formula & symmetry & theory & result \\
\hline
V3Te4S2 & P-6m2 & ML-r²SCAN+rVV10 & largest spin moment within a sphere 1.09 μB \\
Tl2AcCoO6 & P3m1, No. 156 & ML-r2SCAN meta-GGA & formation energy with spin-orbit coupling -1.57 eV/atom \\
Be2BN2Br & P-6m2, No. 187 & ML-r²SCAN+rVV10 & estimated least direct gap 4.28 eV \\
Ca3ScAlSi3N8 & P-1, No. 2 & ML-r2SCAN meta-GGA & electron Frohlich coupling 2.69 \\